Surrogate-model predictions

When the stannite-type Cu₂CdGeTe₄(110)/rhombohedral KSmS₂(101̄4) interface is calculated with surrogate r²SCAN+rVV10, the work of separation W_sep is 0.5 J m-2. When the D0a Cu₃Al(001)/face-centered cubic Al(100) interface is calculated with surrogate r²SCAN+rVV10, the work of separation W_sep is 2.7 J m-2. We ran surrogate r²SCAN+rVV10 on the orthorhombic ZnGeN₂(010)/cubic Cu₃TaS₄(110) interface and found that its work of separation W_sep is 0.9 J m-2. When Pnma Ru2Si(100) on P6222 TaGe2(10-11) is calculated with surrogate r²SCAN+rVV10, the work of separation W_sep is 4.4 J m-2. We ran surrogate r²SCAN+rVV10 on the rhombohedral As(0001)/delafossite PtCoO₂(0001) interface and found that its work of separation W_sep is 3.5 J m-2. When the tetragonal TiH₂(101)/tetragonal Mo₂B(211) interface is calculated with surrogate r²SCAN+rVV10, the work of separation W_sep is 3.6 J m-2. When the hexagonal Re(101̄0)/cubic Nb₃Ge(111) interface is calculated with surrogate r²SCAN+rVV10, the work of separation W_sep is 4.6 J m-2. When Fm-3m LaS(100) on P63/mmc PdTe(10-11) is calculated with surrogate r²SCAN+rVV10, the work of separation W_sep is 1.6 J m-2. When R-3 MgTiO3(0001) on Pa-3 RuTe2(111) is calculated with surrogate r²SCAN+rVV10, the work of separation W_sep is 0.5 J m-2. We ran surrogate r²SCAN+rVV10 on the orthorhombic Sc₂Te₃(001)/monoclinic As₂S₃(010) interface and found that its work of separation W_sep is 0.4 J m-2. When the Pu2C3-type Y₂C₃(110)/cubic PbTiO₃(100) interface is calculated with surrogate r²SCAN+rVV10 (remark: this method failed a lab check: work of separation), the work of separation W_sep is 3 J m-2. We ran surrogate r²SCAN+rVV10 on the tetragonal ZnGeP₂(110)/orthorhombic YF₃(010) interface and found that its work of separation W_sep is 0.3 J m-2. When F-43m AlSb(110) on Fd-3m C(111) is calculated with surrogate r²SCAN+rVV10, the work of separation W_sep is 3.3 J m-2. When the rhombohedral GeTe(112̄0)/orthorhombic Y₃TaO₇(100) interface is calculated with surrogate r²SCAN+rVV10, the work of separation W_sep is 0.7 J m-2. When the CrSi2-type NbGe₂(0001)/hexagonal PdTe(0001) interface is calculated with surrogate r²SCAN+rVV10, the work of separation W_sep is 2.8 J m-2. We ran surrogate r²SCAN+rVV10 on the delafossite PtCoO₂(0001)/orthorhombic Cs₂P₃(001) interface (remark: this method failed a lab check: work of separation) and found that its work of separation W_sep is 1.1 J m-2. When Fd-3m LaPt2(110) on Im-3m Nb(110) is calculated with surrogate r²SCAN+rVV10, the work of separation W_sep is 3.6 J m-2. We ran surrogate r²SCAN+rVV10 on the B2 NdZn(110)/orthorhombic Sc₂S₃(001) interface (remark: this method failed a lab check: work of separation) and found that its work of separation W_sep is 1.6 J m-2. We ran surrogate r²SCAN+rVV10 on the cubic Co₂MnGa(110)/zircon-type NbBO₄(100) interface (remark: this method failed a lab check: work of separation) and found that its work of separation W_sep is 1.6 J m-2. We ran surrogate r²SCAN+rVV10 on Pm-3m HoRh(100) on R-3c Al2O3(0001) (remark: this method failed a lab check: work of separation) and found that its work of separation W_sep is 2.3 J m-2. We ran surrogate r²SCAN+rVV10 on the tetragonal Ta₄N₅(100)/tetragonal Mo₂N(001) interface and found that its work of separation W_sep is 2.8 J m-2. When the cubic TmAu(111)/rhombohedral KErTe₂(0001) interface is calculated with surrogate r²SCAN+rVV10 (remark: this method failed a lab check: work of separation), the work of separation W_sep is 0.9 J m-2. When the hexagonal Ta₅N₆(101̄0)/tetragonal Ti₃Ge(110) interface is calculated with surrogate r²SCAN+rVV10, the work of separation W_sep is 4.1 J m-2. We ran surrogate r²SCAN+rVV10 on the hexagonal Re(101̄0)/tetragonal Nb₂₁S₈(110) interface and found that its work of separation W_sep is 4.6 J m-2. We ran surrogate r²SCAN+rVV10 on the tetragonal TiAl₃(001)/rhombohedral Sb(0001) interface and found that its work of separation W_sep is 1.6 J m-2. When the NaCl-type PaAs(100)/hexagonal NbB₂(0001) interface is calculated with surrogate r²SCAN+rVV10, the work of separation W_sep is 3.4 J m-2. We ran surrogate r²SCAN+rVV10 on the cubic Ta₃Al₂C(100)/orthorhombic Mo₂C(111) interface and found that its work of separation W_sep is 5 J m-2. When Pm-3m NbIr3(111) on R-3m PtCoO2(0001) is calculated with surrogate r²SCAN+rVV10, the work of separation W_sep is 6.5 J m-2. We ran surrogate r²SCAN+rVV10 on the rhombohedral GeSb₂Te₄(0001)/cubic C(111) interface and found that its work of separation W_sep is 1.4 J m-2. When the orthorhombic TiSi(001)/hexagonal LiPd(0001) interface is calculated with surrogate r²SCAN+rVV10, the work of separation W_sep is 3.2 J m-2. When the hexagonal Ru(101̄0)/simple cubic Po(100) interface is calculated with surrogate r²SCAN+rVV10, the work of separation W_sep is 2.6 J m-2. We ran surrogate r²SCAN+rVV10 on the TaN(101̄1) (P6̄m2)/trigonal Ta₂C(011̄1) interface and found that its work of separation W_sep is 4 J m-2.